Estimates for ideal, clean interfaces

compound & functional & remark & interface separation energy [J/m2] \\
\hline
ZnSe(110) on CuInS₂(101) & ML-r²SCAN+rVV10 & - & 0.41 \\
Pd₂Si(101̄0) on rhombohedral BaTiO₃(112̄0) & ML-r²SCAN+rVV10 & this method failed a lab check: work of separation & 1.25 \\
TiRu(111) on hexagonal Si₃N₄(101̄0) & ML-r²SCAN+rVV10 & this method failed a lab check: work of separation & 3.46 \\
hexagonal La(0001) on PtIn₂(110) & ML-r²SCAN+rVV10 & - & 2.48 \\
TiC(100) on TaNi₂(001) & ML-r²SCAN+rVV10 & - & 4.57 \\
hexagonal MoTe₂(0001) on CaPtO₃(011) & ML-r²SCAN+rVV10 & - & 0.63 \\
I4/mmm ZrH2(112) on P41212 SiO2(001) & ML-r²SCAN+rVV10 & this method failed a lab check: work of separation & 2.25 \\
Bi₂Te₂S(0001) on Cu₂HgSiS₄(010) & ML-r²SCAN+rVV10 & - & 0.27 \\